Surrogate-model predictions for possibly hypothetical materials (not first-principles results):

Ca6Mg2Cd3SnSe8S4 (P-1, #2), Mg_Ca defect / ML-DD-RSH-CAM (remark: further charges may be stable) / transition level ε(0/−1) measured from the VBM: 2.28 eV
ordered Sr0.5Ca0.5SiF6 (R-3m, #166), V_F defect / ML-DD-RSH-CAM (remark: further charges may be stable) / transition level ε(0/−1) measured from the VBM: 9.34 eV
cubic CaF2, F_i defect / ML-r2SCAN with HSE06 band edges (remark: further charges may be stable) / transition level ε(0/−1) measured from the VBM: 2.19 eV
Ag3PSe4 (Pmn21, #31), N_Se defect / ML-HSE06 (remark: further charges may be stable) / transition level ε(0/−1) measured from the VBM: 0.12 eV
HgCd2BeTe4 (Pmn21, #31), V_Be defect / ML-r2SCAN+rVV10 with HSE06 band edges (remark: further charges may be stable) / transition level ε(0/−1) measured from the VBM: 0.31 eV
AgBiSeF2 (Cmcm, #63), V_F defect / ML-HSE06 (remark: further charges may be stable) / transition level ε(0/−1) measured from the VBM: 2.01 eV
Cu2BeSiS4 (I-42m), Pd on Si's site / ML-r2SCAN with HSE06 band edges (remark: further charges may be stable) / transition level ε(0/−1) measured from the VBM: 0.94 eV
Mg2(BO3)F (Pnma, #62), Te_F defect / ML-r2SCAN with HSE06 band edges (remark: further charges may be stable) / transition level ε(0/−1) measured from the VBM: 2.85 eV